Surrogate-model predictions:

[ML-r²SCAN+rVV10 with HSE06 band edges] BaO (001) covered by Ru (0001): barrier height ΦBn = 1.53 eV
[ML-r2SCAN] BaYV2Re8Ge10 in P21/m (remark: without LO-TO splitting): ω_max(Γ) = 349 cm-1
[ML-r²SCAN with HSE06 band edges] ZnBe3Se4 in P-43m, no. 215, Br-for-Se substitution, in the growth that favours it most (remark: further charges may be stable): defect formation energy E^f for a mid-gap Fermi level = 0.83 eV
[ML-r²SCAN+rVV10] CsPbInBr6 in P312, no. 149: B0 = 13.5 GPa
[ML-r²SCAN+rVV10] ordered Ge0.5Si0.5S2 in P-1, no. 2: E_form = -0.53 eV per atom
[ML-r²SCAN+rVV10 with HSE06 band edges] orthorhombic BaH2 (001) grown on orthorhombic BiInO3 (100): valence band offset Ev(film) − Ev(substrate) = 0.40 eV
[ML-r²SCAN+rVV10 with HSE06 band edges] Tl (0001)/ZrS3 monolayer contact (remark: this method failed a lab check): barrier height ΦBn = 0.04 eV
[ML-DD-RSH-CAM] LaGd2BiO6 in Pnma, O vacancy (remark: further charges may be stable): (0/+) level relative to the valence band maximum = 3.05 eV
[ML-r2SCAN] Ag5PO5 in Pbcm, no. 57: isotropic average of the lattice thermal conductivity tensor at 300 K without isotopic disorder (phonon Boltzmann equation, r2SCAN meta-GGA) = 0.92 W/mK
[ML-r²SCAN with HSE06's shift] a-Zr0.73Hf0.27O1.77N0.15 (remark: a learned potential made the glass; this method failed a lab check): estimated E_Tauc = 4.15 eV
[ML-r²SCAN+rVV10] Rb2CaSiO4 in Pca21, no. 29, at 300 K: κ_lat without phonon-isotope scattering = 0.90 W/mK
[ML-LDA] V6CoGe in Pm-3, no. 200: B0 = 228 GPa
[ML-r²SCAN+U+rVV10] SnSiF6·4H2O in P21/c, no. 14: B0 = 22.1 GPa
[ML-r²SCAN+rVV10] Fm-3m Pd(100) on Fm-3m BaTe(100) (remark: this method failed a lab check): interface separation energy = 1.74 J m-2
[ML-r2SCAN] La3Rh2IrSn3 in P-62m, no. 189: G = 35.2 GPa
[ML-r2SCAN] Sc2MnIr5B2 in P4/mbm: G = 122 GPa